Formula  Method  Remark  Conduction band step from In$_{0.4375}$Al$_{0.5625}$As$_{0.25}$P$_{0.75}$ to In$_{0.4375}$Ga$_{0.5625}$As$_{0.4375}$P$_{0.5625}$ [eV]
In$_{0.4375}$Al$_{0.5625}$As$_{0.25}$P$_{0.75}$/In$_{0.4375}$Ga$_{0.5625}$As$_{0.4375}$P$_{0.5625}$ interface, strained to In$_{0.625}$Ga$_{0.375}$P (001)  ML-HSE06 + spin-orbit coupling  this method failed a lab check  -0.26